Neural-network predictions:

ML-r2SCAN meta-GGA gives the (0 0 1) surface of Ca5Sb2O2 (Pnma) a surface energy γ of 0.72 J/m2. ML-r2SCAN meta-GGA predicts that Y2Ni2GaAl (Pm) has an unscreened plasma frequency of 3.62 eV. an ML model of a dielectric-dependent hybrid with spin–orbit coupling gives β-Al1.5Ga0.5O3/β-Al1.25Ga0.75O3 on β-Al0.5In0.5GaO3(010) (remark: this method failed a lab check) a VBM of the first layer relative to the second layer of -0.07 eV. ML-r²SCAN with HSE06's shift gives amorphous Si31P30B23Mo16 oxide (remark: a learned potential made the glass; this method failed a lab check) an estimated Tauc optical gap of 4.33 eV. ML-r²SCAN on a learned potential's paths gives N diffusion via vacancies in ZrAs2N4O15 (P-6) (ion charge: 3, path: the easiest) a diffusion energy barrier of 1.27 eV. ML-r²SCAN+rVV10 predicts that amorphous C40Si43N17 at 3.084 g/cm³ (remark: a learned potential made the glass) has a formation energy per atom (E_form) of -0.07 eV/atom. ML-HSE06 with spin–orbit coupling gives Ga0.0625In0.9375P/In0.75Al0.125Ga0.125As0.8125Sb0.1875 on InAs(001) (remark: this method failed a lab check) a CBM of the second layer relative to the first layer of -0.24 eV. ML-r2SCAN meta-GGA gives a neutral C vacancy in La4BRu2Au2C3 (P-42m) (C-rich) an E_f of 1.24 eV. ML-r²SCAN with HSE06 band edges predicts that an Al_Sn center in Sr4Hf3SnO12 (P-1) (remark: further charges may be stable) has an acceptor ionization energy (0/-) of 1.14 eV. ML-HSE06 hybrid DFT gives NaPtRhO4 (Pmmn) an estimated band gap Eg of 3.03 eV. ML-r2SCAN meta-GGA gives the (1 1 1) surface of InTaO4 (P2/c) (from the bulk band edges) an ionization energy of 7.70 eV. ML-r²SCAN+rVV10 gives the (1 1 -2) surface of Cs3RbTh2Te6 (C2/m) a surface energy γ of 0.34 J/m2.